1. β-AlGaO<sub>3</sub>/β-Al<sub>0.25</sub>In<sub>0.5</sub>Ga<sub>1.25</sub>O<sub>3</sub> heterojunction on β-Ga<sub>2</sub>O<sub>3</sub>(001): an ML model of a dielectric-dependent hybrid + spin-orbit coupling (remark: this method failed a lab check) valence band offset of the first layer with respect to the second layer -0.30 eV
2. Pnnm NiSb2(101) on Pnma LaScO3(100): ML-r2SCAN+rVV10 (remark: this method failed a lab check) work of separation per unit area 0.78 J/m2
3. Ra<sub>2</sub>AsCl in R-3m: ML-HSE06 hybrid DFT predicted band gap 1.74 eV
4. W<sub>6</sub>MoFe in I4/mmm, (1 1 4)-oriented surface: ML-r2SCAN meta-GGA ΔE<sub>ads</sub>(NH<sub>3</sub>) at the r²SCAN level -1.16 eV